NaBe5Ag2Pd7 (P4/mmm) / ML-r²SCAN / plasma frequency 5.48 eV
BaZn3O6 (C2/m, monoclinic) / ML-r2SCAN+U (remark: without LO-TO splitting) / ω_max(Γ) 862 cm⁻¹
WB2 contact on AlGaN2(10-10) / ML-r²SCAN / interfacial energy 2.05 J m-2
Te40Ag38Sb12Ge10 glass / ML-r²SCAN (remark: a learned potential made the glass) / static dielectric constant 28.5